## PbCu–amorphous Al<sub>2</sub>O<sub>3</sub> interface
ML-r²SCAN results
remark: a learned potential made the glass
unrelaxed work of separation: 0.21 J/m²

## crystalline Zr<sub>3</sub>Hf–amorphous HfSiO<sub>4</sub> interface, with 2 O/nm² at the interface
ML-r²SCAN results
remark: a learned potential made the glass
unrelaxed work of separation: 2.72 J/m²

## largely disordered Y on amorphous ZrO2 with 4.5 O/nm² between them
ML-r²SCAN results
remark: a learned potential made the glass
unrelaxed work of separation: 5.05 J/m²

## largely disordered Be<sub>3</sub>Pd–amorphous ZrO<sub>2</sub> interface, with 7 O/nm² at the interface
ML-r²SCAN results
remark: a learned potential made the glass
unrelaxed work of separation: 4.01 J/m²

## crystalline MnTaC<sub>2</sub>–amorphous Al<sub>2</sub>O<sub>3</sub> interface
ML-r²SCAN results
remark: a learned potential made the glass
unrelaxed work of separation: 1.18 J/m²

## crystalline Ti<sub>3</sub>Cd–amorphous Al<sub>2</sub>O<sub>3</sub> interface
ML-r²SCAN results
remark: a learned potential made the glass
unrelaxed work of separation: 3.23 J/m²

## PdTc–amorphous HfO<sub>2</sub> interface
ML-r²SCAN results
remark: a learned potential made the glass
unrelaxed work of separation: 1.55 J/m²

## crystalline Ru3TaC4 on amorphous Al2O3
ML-r²SCAN results
remark: a learned potential made the glass
unrelaxed work of separation: 1.13 J/m²

## IrSb–amorphous Al<sub>2</sub>O<sub>3</sub> interface, with 4.5 O/nm² at the interface
ML-r²SCAN results
remark: a learned potential made the glass
unrelaxed work of separation: 1.59 J/m²

## Ni<sub>3</sub>Sc–amorphous ZrO<sub>2</sub> interface, with 7 O/nm² at the interface
ML-r²SCAN results
remark: a learned potential made the glass
unrelaxed work of separation: 3.85 J/m²

## crystalline IrMo–amorphous HfO<sub>2</sub> interface
ML-r²SCAN results
remark: a learned potential made the glass
unrelaxed work of separation: 2.79 J/m²

## crystalline AgIr–amorphous Al<sub>2</sub>O<sub>3</sub> interface
ML-r²SCAN results
remark: a learned potential made the glass
unrelaxed work of separation: 0.96 J/m²